# Properties predicted by machine learning

We ran ML-r2SCAN on CsCd<sub>4</sub>Fe<sub>5</sub>S<sub>12</sub> [Cm, #8] and found that its shear elastic modulus is 13 GPa.